Estimates, from a fitted model

For each compound: ML-estimated E_g [electron volts]; ML-estimated bulk modulus [GPa]; ML-estimated atomic volume [Å³ per atom]; ML-estimated formation enthalpy [eV per atom]
InAs₀.₈₅Sb₀.₁₅ = 0.25 58 28.8 -0.26
CsNd2GePS8 = 2.9 34 25.2 -1.4
AlO₀.₉₁F₀.₀₉ = 3.8 150 11.30 -2.8
Ni₄Ge₃S₉Br₂ (space group P6₃) = 1.6 31 20.8 -0.55
Zn₂As₁.₅₈Bi₀.₄₂Se₅ = 1.4 31 25.0 -0.42
RbSiNO = 5.3 70 15.20 -1.9
NaErIn₄S₈ = 2.2 64 22.5 -1.1
Ce2PdO3F2 = 1.9 120 14.28 -3.3
Ti₂PbO₆ (space group C2/m) = 2.5 180 11.70 -2.5
NaDyBe6O8 = 6.6 130 9.85 -3.1
La₂.₉₅Ce₀.₀₅InGe₀.₅S₇ = 2.5 60 24.1 -1.9
Fe₄Ru₆O₁₉ = 0.59 240 10.27 -1.3
Ba₀.₁₈Hg₂.₈₂As₂O₈ = 3.0 67 14.49 -1.2
Al1.63Ga0.37O3 = 7.6 220 9.07 -3.3
CsScS2 = 3.2 50 25.8 -2.0
Bi₂Se₂.₇₃S₀.₂₇ = 0.44 41 28.1 -0.30